ML estimates for materials that may not exist (not simulated directly):

Task: estimate the ML-r²SCAN result for Mn3Sn2 in Pnma.
Answer: vibrational free energy (600 K) -172 meV/atom

Q: What does ML-r²SCAN give for Ta2CuSi in Amm2?
A: The vibrational free energy (600 K) is -125 meV/atom.

Q: What does ML-r²SCAN give for BaMnSi3Ru2O14 in R-3?
A: The vibrational free energy (600 K) is -13 meV/atom.

Task: estimate the ML-r²SCAN result for SnHf(FeO3)2 in R-3c, rhombohedral.
Answer: vibrational free energy (600 K) -63 meV/atom

Q: What does ML-r²SCAN give for Sr3Y3Ni6Ge8 in Immm?
A: The vibrational free energy (600 K) is -170 meV/atom.

Task: estimate the ML-r²SCAN result for Al4Sn2TeS in I-4, tetragonal.
Answer: vibrational free energy (600 K) -142 meV/atom

Q: What does ML-r2SCAN+rVV10 give for Li2SnTe2Se in Cmc2_1, orthorhombic?
A: The vibrational free energy (600 K) is -184 meV/atom.

Task: estimate the ML-r2SCAN+rVV10 result for Hg2MgSnS5 in Cmc2_1, orthorhombic.
Answer: vibrational free energy (600 K) -166 meV/atom

Task: estimate the ML-r2SCAN+rVV10 result for AgAuTi2Te4 in I-4, tetragonal.
Answer: vibrational free energy (600 K) -224 meV/atom

Task: estimate the ML-r²SCAN result for Mg4NF5 in C2/m, monoclinic.
Answer: vibrational free energy (600 K) -52 meV/atom

Q: What does ML-r2SCAN+rVV10 give for ScSrAs2 in P-62m, hexagonal?
A: The vibrational free energy (600 K) is -169 meV/atom.

Q: What does ML-r²SCAN give for V3InC in R-3c, rhombohedral?
A: The vibrational free energy (600 K) is -81 meV/atom.

Task: estimate the ML-r2SCAN+rVV10 result for AlSeF in R3m, rhombohedral.
Answer: vibrational free energy (600 K) -102 meV/atom

Q: What does ML-r²SCAN give for rubidium tetrafluoroberyllate (Rb2BeF4) in Pnma, orthorhombic?
A: The vibrational free energy (600 K) is -120 meV/atom.

Q: What does ML-r²SCAN give for Sr3Ga2MoO9 in P-3m1, trigonal?
A: The vibrational free energy (600 K) is -66 meV/atom.

Q: What does ML-r²SCAN give for Mn3Ge2 in Pnma, orthorhombic?
A: The vibrational free energy (600 K) is -141 meV/atom.